Surrogate-model predictions

The Lu_Hf–N_O pair in monoclinic hafnium oxide (#14) was studied in ML-predicted HSE06, where its binding energy for Lu_Hf^× + N_O^••••• -> (Lu_Hf-N_O)^••••• (isolated defects minus complex) equals 1.25 eV.
Within ML-estimated HSE06, the Al_Si–Cd_Si pair in α-quartz silica is found to have a binding energy for Al_Si^• + Cd_Si^• -> (Al_Si-Cd_Si)^•• (isolated defects minus complex) of 1.07 eV.
The Cd_Al–P_Al pair in aluminum nitride (AlN) was studied in surrogate HSE06 (remark: shallow levels aren't counted), where its (2+/+) CTL above the VBM equals 0.02 eV.
Ta migration by the vacancy mechanism in Al2O3 (R-3c) (corundum, on Al's site, paired with a vacancy of Al, charge -2) was studied in ML-HSE06, where its migration barrier equals 2.61 eV.
Within surrogate HSE06, the F_C–Sn_Si pair in 4H-silicon carbide is found to have a binding energy for F_C^• + Sn_Si^× -> (F_C-Sn_Si)^• (isolated defects minus complex) of 1.06 eV.
Within surrogate HSE06, the Sn_Ga–Cr_i pair in gallium nitride (GaN) is found to have a binding energy for Sn_Ga^• + Cr_i^••• -> (Sn_Ga-Cr_i)^•••• (isolated defects minus complex) of -1.65 eV.
A pair made of B-site Ti and a vanadium interstitial in h-boron nitride (#194) was studied in ML-estimated HSE06, where its binding energy for Ti_B′ + vanadium_i^× -> (Ti_B-vanadium_i)′ (isolated defects minus complex) equals 1.91 eV.
As on P's site next to interstitial C in zinc-blende InP (F-43m) was studied in surrogate HSE06 (remark: shallow levels aren't counted), where its (+/0) CTL above the VBM equals 0.61 eV.